{"compound": "a-Si–Ti–Mg–Ta–O–N (14.2 at.% Si, 13.4 at.% Ti, 6.1 at.% Mg, 4.6 at.% Ta, 39.5 at.% O and 22.2 at.% N)", "method": "ML-HSE", "remark": "a learned potential made the glass", "predicted energy gap including band tails [eV]": 3.10}
{"compound": "a-Si–Mg–O–N (34.7 at.% Si, 3.4 at.% Mg, 40.2 at.% O and 21.7 at.% N)", "method": "ML-HSE", "remark": "a learned potential made the glass", "predicted energy gap including band tails [eV]": 4.56}
{"compound": "a-SiAsTeSe (atomic ratio Si:As:Te:Se = 16:46:11:27)", "method": "ML-HSE", "remark": "a learned potential made the glass", "predicted E_gap (excl. tail states) [eV]": 1.95}
{"compound": "a-Si–Y–La–O–N (15 at.% Si, 14.6 at.% Y, 8.8 at.% La, 54.1 at.% O and 7.4 at.% N)", "method": "ML-r²SCAN", "remark": "a learned potential made the glass", "predicted energy gap including band tails [eV]": 3.67}